Output of a DFT surrogate (not first-principles results)

[ML-r2SCAN] largely disordered Al3Cd on top of HfO2 (remark: a learned potential made the glass; this method failed a lab check): effective gate work function φm,eff = 3.47 eV
[ML-r2SCAN] crystalline TiWC2 on amorphous SiO2 (remark: a learned potential made the glass; this method failed a lab check): effective gate work function φm,eff = 4.09 eV
[ML-r2SCAN] Os3Ta on amorphous HfO2 (remark: a learned potential made the glass; this method failed a lab check): effective gate work function φm,eff = 4.16 eV
[ML-r2SCAN] crystalline HfAlN2 on top of Al2O3 (remark: a learned potential made the glass; this method failed a lab check): effective gate work function φm,eff = 3.43 eV
[ML-r2SCAN] Ba3Zr on amorphous HfO2 with 2 O/nm² between them (remark: a learned potential made the glass; this method failed a lab check): effective gate work function φm,eff = 3.25 eV
[ML-r2SCAN] crystalline TiTa on top of Al2O3 (remark: a learned potential made the glass; this method failed a lab check): effective gate work function φm,eff = 3.81 eV
[ML-r2SCAN] CoNb on top of HfO2 (remark: a learned potential made the glass; this method failed a lab check): effective gate work function φm,eff = 3.82 eV
[ML-r2SCAN] Ga3Zr on top of HfO2, with 7 O/nm² at the interface (remark: a learned potential made the glass; this method failed a lab check): effective gate work function φm,eff = 4.11 eV
[ML-r2SCAN] Y3Ag on amorphous SiO2 (remark: a learned potential made the glass; this method failed a lab check): effective gate work function φm,eff = 3.26 eV
[ML-r2SCAN] crystalline MoPd on top of Al2O3 (remark: a learned potential made the glass; this method failed a lab check): effective gate work function φm,eff = 4.63 eV
[ML-r2SCAN] crystalline WZrN2 on top of ZrO2 (remark: a learned potential made the glass; this method failed a lab check): effective gate work function φm,eff = 4.16 eV
[ML-r2SCAN] crystalline NbVN2 on top of ZrO2 (remark: a learned potential made the glass; this method failed a lab check): effective gate work function φm,eff = 3.70 eV
[ML-r2SCAN] Co3Ru on amorphous ZrO2 (remark: a learned potential made the glass; this method failed a lab check): effective gate work function φm,eff = 4.43 eV
[ML-r2SCAN] crystalline Ni3Ti on top of ZrO2 (remark: a learned potential made the glass; this method failed a lab check): effective gate work function φm,eff = 3.95 eV
[ML-r2SCAN] crystalline Nb3YN4 on top of HfO2, with 4.5 O/nm² at the interface (remark: a learned potential made the glass; this method failed a lab check): effective gate work function φm,eff = 4.52 eV
[ML-r2SCAN] NiAu on top of SiO2 (remark: a learned potential made the glass; this method failed a lab check): effective gate work function φm,eff = 4.68 eV